These calculated values have been blurred a little, so none is exact

ZrO2 [P21/c], migration of interstitial tin, monoclinic, charge 0 by approximate HSE06 -> energy barrier for diffusion (excluding formation) (along [1 0 1]) 1.99 eV
fluorite CaF2, mobile interstitial In in charge state +1 by approximate r2SCAN (remark: r2SCAN's barrier changed by -0.34 eV from the smaller supercell to the larger, so it may not be converged in the cell's size) -> hopping barrier for long-range diffusion (in all three dimensions) 1.78 eV
wurtzite GaN, Sb_int(-1) by approximate HSE06 (remark: In r2SCAN a form with the displaced host atom further from the guest, or the host further rearranged, lies up to 0.3 eV below the lowest compact form) -> migration barrier (within the (0 0 1) plane) 1.85 eV
bixbyite Y2O3, +2 state of Ni on interstitial sites, unpaired electrons: 2 by approximate r2SCAN -> migration barrier (in all three dimensions) 1.35 eV
cubic BN, interstitially diffusing C [0] by approximate HSE06 -> migration barrier (in all three dimensions) 1.73 eV
GaAs, S_As-V_As pair with charge -2, zinc-blende by approximate r2SCAN -> hopping barrier for long-range diffusion (in all three dimensions) 3.14 eV
AlAs, N_int in the 0 charge state, zinc-blende, unpaired electrons: 1 by approximate HSE06 -> migration barrier (in all three dimensions) 1.61 eV
SiC [P63mc], As_i in charge state +1, 4H, unpaired electrons: 2 by approximate HSE06 (remark: If the spin changes on the way, to 0 unpaired electrons, the barrier in HSE06 could be as low as 3.06 eV) -> migration barrier (within the (0 0 1) plane) 3.29 eV
zinc-blende InP, diffusing Sn interstitials in charge state 0 by approximate HSE06 -> long-range migration barrier (in all three dimensions) 1.28 eV
C, K interstitial with charge +1, diamond-cubic by approximate HSE06 -> migration barrier (in all three dimensions) 2.36 eV
HfSiO4, Cu(i)(+1), zircon-type by approximate r2SCAN -> diffusion barrier (along [0 0 1]) 0.08 eV